Crystal  Space group  Case  Method  Result
Tl4CdI6  I213  -  ML-r2SCAN+rVV10  effective hole mass for density of states calculations 2.5 m_0
TbZnGe  P-6m2  -  ML-r2SCAN meta-GGA  free-carrier plasma energy without interband screening 4.3 eV
Li4Y3VO8  C2  at 300 K  ML-r2SCAN+U  ω at 90% κph accumulation 224 cm-1
KCu(CO3)2  R-3  -  ML-r2SCAN shifted to the HSE06 gap  RI at 589 nm 2.8